Estimated by a model fitted to DFT

compound; symmetry; system; theory; remark; result
HfZrO4; Pc; As on Hf's site next to N on O's site, an ordered alloy; ML-estimated HSE06; shallow levels aren't counted; (2-/4-) level relative to the valence band maximum 5.05 eV
monoclinic hafnia; -; Be interstitial paired with a S-for-O substitution; ML-estimated HSE06; shallow levels aren't counted; (4+/2+) level relative to the valence band maximum 1.56 eV
3C-silicon carbide; F-43m; Cl-for-C substitution paired with a Bi-for-C substitution; surrogate HSE06; -; Eb for EF at midgap (> 0 is attractive) -0.89 eV
alpha-aluminum oxide; -; Li-for-Al substitution paired with a Hf-for-Al substitution; ML-HSE06; -; Eb for (Hf_Al-Li_Al)′′ formed from Hf_Al× + Li_Al′′ (> 0 is attractive) 0.38 eV
gallium nitride (GaN); -; Li interstitial paired with a Mo-for-Ga substitution; surrogate HSE06; -; Eb for neutral pair from neutral constituents (> 0 is attractive) 0.41 eV
alpha-quartz SiO2; P3221; interstitial vanadium (V, which isn't a vacancy) next to interstitial vanadium (V, which isn't a vacancy); surrogate HSE06; -; Eb for EF at midgap (> 0 is attractive) -0.25 eV
m-zirconium dioxide; -; Re-for-Zr substitution paired with a Ga-for-Zr substitution; estimated HSE06; -; Eb for (Ga_Zr-Re_Zr)× formed from Ga_Zr′ + Re_Zr• (> 0 is attractive) 0.37 eV